Estimated by a model fitted to DFT

I-42d CuGaSe2(110) on Cc Ga2Se3(010) by ML-r²SCAN+rVV10 -> ideal work of separation (W_sep) 1.14 J m⁻²
Ba₃SiO₅(001) (I4/mcm)/HfZrO₄(001) (P2₁) [ferroelectric hafnia (100)] stack by ML-r²SCAN+rVV10 -> ideal work of separation (W_sep) 1.39 J m⁻²
Li₂CeP₂(101̄1) (P3̄m1)/RbYS₂(101̄1) (R3̄m) stack by ML-r²SCAN+rVV10 -> ideal work of separation (W_sep) 0.86 J m⁻²
P63/mmc Re(10-11) on Ibam Ti6Ge5(110) by ML-r²SCAN+rVV10 -> ideal work of separation (W_sep) 4.98 J m⁻²
Hf₂Si(101) (I4/mcm)/HfB₂(0001) (P6/mmm) stack by ML-r²SCAN+rVV10 -> ideal work of separation (W_sep) 4.62 J m⁻²
IrF₃(011̄2) (R3̄c)/InNbO₄(010) (P2/c) stack by ML-r²SCAN+rVV10 -> ideal work of separation (W_sep) 1.67 J m⁻²
OsSi(100) (P2₁3)/K₂PtCl₄(001) (P4/mmm) stack by ML-r²SCAN+rVV10 -> ideal work of separation (W_sep) 0.42 J m⁻²
LaCuOS(001) (P4/nmm)/Si(111) (Fd3̄m) stack by ML-r²SCAN+rVV10 -> ideal work of separation (W_sep) 1.98 J m⁻²
P4/mbm YB4(110) on P4/nmm PrOCl(001) by ML-r²SCAN+rVV10 (remark: this method failed a lab check: work of separation) -> ideal work of separation (W_sep) 0.74 J m⁻²
Pnma SrHfO3(001) on Fm-3m GeTe(110) by ML-r²SCAN+rVV10 -> ideal work of separation (W_sep) 1.11 J m⁻²
GaN(110) (F4̄3m)/CaF₂(111) (Fm3̄m) stack by ML-r²SCAN+rVV10 -> ideal work of separation (W_sep) 0.99 J m⁻²
Co(111) (Fm3̄m)/Ti(101̄0) (P6₃/mmc) stack by ML-r²SCAN+rVV10 -> ideal work of separation (W_sep) 4.91 J m⁻²